- AuSr2N (space group R-3m, No. 166): ML-r2SCAN+rVV10 elastic constant C33 82 GPa
- BaAs2Te2S6 (space group P-1, No. 2): ML-r2SCAN+rVV10 elastic constant C33 34 GPa
- GaSbAs2 (space group Pm, No. 6): ML-r2SCAN+rVV10 elastic constant C33 53 GPa
- V2Ba2O3 (space group R-3m, No. 166): ML-r2SCAN elastic constant C33 126 GPa